Compound	Space group	Case	Method	Remark	Result
NaCaMnGeO5	#5	-	ML-r2SCAN+U and HSE06	-	maximum shear piezoelectric response d_shear 9.8 pC/N
Pr2Nd2MnCoSi2O12	#2	-	ML-r2SCAN+U	4f moments left out	lowest energy among non-FM spin configurations, referenced to FM -10 meV per magnetic atom
LuV(Sb2O7)2	#1	-	ML-r2SCAN+U and HSE06	-	hydrostatic charge coefficient d_h (absolute value) 2.86 pC/N
Gd2GeO4Te	#1	at T = 300 K	ML-r2SCAN	-	κ_L along c 1.73 W m-1 K-1
MgBe4Te5	#119	-	ML-r2SCAN+rVV10	-	in-plane (ab) hole effective mass 0.42 mₑ
HfNb2Pd	#99	(102) slab	ML-r2SCAN	-	directionally averaged tensile surface stress 2.31 N/m
Ni3RhPt4	I4/mmm	-	ML-r2SCAN	-	smallest principal Drude plasma energy ħω_p 5.37 eV
GaSiSe	#29	-	ML-r2SCAN shifted to the HSE06 gap	-	index of refraction along c at a wavelength of 589 nm 3.31
In2Te2Se	#9	-	ML-r2SCAN+rVV10 and r2SCAN	-	ω_LO,max 226 1/cm
Ba3OsO	Pm-3m	-	ML-r2SCAN+rVV10	-	wavelength of the dip in reflectivity 459 nm
C13H11Cl2N	P-1	-	ML-r2SCAN+rVV10 shifted to the HSE06 gap	-	ideal solar cell efficiency for a 0.5 μm thick absorber with direct absorption only 0.1 %
Ir2NbGe	#51	-	ML-r2SCAN	-	imaginary part of the dielectric constant due to interband transitions at 2 eV 24.9
HVO3	P21/c	-	ML-r2SCAN+rVV10 shifted to the HSE06 gap	-	birefringence at 589 nm 0.198
MgFeGe	#129	-	ML-r2SCAN	-	⟨ω_ph⟩ 191 1/cm
Y4MgRu3	#2	-	ML-r2SCAN	-	electronic density of states at the Fermi level N(E_F) 0.571 per eV per atom
Sc2PdSi3	#166	-	ML-r2SCAN	-	imaginary part of the dielectric constant due to interband transitions at 0.5 eV 43.2